formula & functional & interfacial energy γ [J m⁻²] \\
\hline
ZrGe2 contact to AlP(110) & ML-r2SCAN meta-GGA & 0.7 \\
Ti2In5 contact to 3C-SiC(100) & ML-r2SCAN meta-GGA & 1.9 \\
Ni4B3 contact to GaN(0001) & ML-r2SCAN meta-GGA & 1.8 \\
Mo contact to CdTe(001) & ML-r2SCAN meta-GGA & 1.5 \\
Pt contact to H-terminated diamond(100) & ML-r2SCAN meta-GGA & 1.9 \\
FeGe on Si(110), with segregated C & ML-r2SCAN meta-GGA & 1.4 \\
Y5Si3 contact to AlGaAs2(110) & ML-r2SCAN meta-GGA & -0.8 \\
VGe2 contact to Si(111), with Al segregation & ML-r2SCAN meta-GGA & 1.0 \\
TiCu2Al on Si(110), with segregated Pt & ML-r2SCAN meta-GGA & 0.2 \\
ScPd2Ga on Cd2SeTe(110) & ML-r2SCAN meta-GGA & 0.1 \\
ScPt contact to 3C-SiC(110) & ML-r2SCAN meta-GGA & 1.6 \\
ZrCu5 contact to GaSb(100) & ML-r2SCAN meta-GGA & 0.5 \\
TaAl3 contact to α-Ga2O3(0001) & ML-r2SCAN meta-GGA & -3.2 \\
Yb3Si5 contact to c-BN(001) & ML-r2SCAN meta-GGA & 3.7 \\
ZrRh3 on InP(110) & ML-r2SCAN meta-GGA & -0.2 \\
PtTe contact to Si(110), with S segregation & ML-r2SCAN meta-GGA & 0.0 \\
Ti2AlC contact to SiGe(100) & ML-r2SCAN meta-GGA & 0.0 \\
Ni2P on c-BN(001) & ML-r2SCAN meta-GGA & 4.0 \\
TaSi2 contact to GaSb(110) & ML-r2SCAN meta-GGA & 1.5 \\
VGe2 on AlGaN2(000-1) & ML-r2SCAN meta-GGA & 2.0 \\
Co2B on InAlP2(001) & ML-r2SCAN meta-GGA & 1.4 \\
IrSi contact to AlGaAs2(001) & ML-r2SCAN meta-GGA & 1.4 \\
Cr3Si on ZnO(0001) & ML-r2SCAN meta-GGA & 1.0 \\
TiC on InAs(001) & ML-r2SCAN meta-GGA & 0.9 \\